Machine-learning estimates for possibly hypothetical materials.

Formula & Method & Remark & Mean bond length [Å] \\
\hline
ZrO$_{2}$-Al$_{2}$O$_{3}$-HfO$_{2}$-TiO$_{2}$ glass (26.2 mol% HfO$_{2}$, 19 mol% Al$_{2}$O$_{3}$ and 15.5 mol% TiO$_{2}$, balance ZrO$_{2}$) & ML-r2SCAN+rVV10 & a learned potential made the glass & 2.022 \\
Ge$_{48}$Sb$_{5}$Se$_{47}$ glass & ML-r2SCAN+rVV10 & a learned potential made the glass & 2.504 \\
amorphous Sn72Li15Ga13 oxide & ML-r2SCAN+rVV10 & a learned potential made the glass & 2.042 \\
C$_{53}$Cu$_{19}$Ti$_{28}$ glass (2.727 g/cm3) & ML-r2SCAN+rVV10 & a learned potential made the glass & 1.928 \\
Ga$_{2}$O$_{3}$-In$_{2}$O$_{3}$-TeO$_{2}$ glass (32.3 mol% Ga$_{2}$O$_{3}$ and 25.2 mol% In$_{2}$O$_{3}$, balance TeO$_{2}$) & ML-r2SCAN+rVV10 & a learned potential made the glass & 2.006 \\
glassy Cr$_{17}$Cu$_{57}$La$_{14}$Ta$_{12}$ & ML-r2SCAN & a learned potential made the glass & 2.835 \\
amorphous Al41Si32Hf17Mg10 oxide & ML-r2SCAN+rVV10 & a learned potential made the glass & 1.850 \\
Al$_{31}$Sb$_{34}$Se$_{19}$Te$_{16}$ glass & ML-r2SCAN+rVV10 & a learned potential made the glass & 2.614 \\
SnO$_{2}$-ZnO-Bi$_{2}$O$_{3}$ glass (45.4 mol% ZnO and 8.1 mol% Bi$_{2}$O$_{3}$, balance SnO$_{2}$) & ML-r2SCAN+rVV10 & a learned potential made the glass & 2.080 \\
Mg$_{83}$N$_{5}$Ti$_{12}$ glass & ML-r2SCAN & a learned potential made the glass & 3.173 \\
C$_{10}$N$_{7}$Zr$_{83}$ glass & ML-r2SCAN & a learned potential made the glass & 3.051 \\
amorphous Hf57Sc32Ti11 oxynitride with 41% N & ML-r2SCAN+rVV10 & a learned potential made the glass & 2.114 \\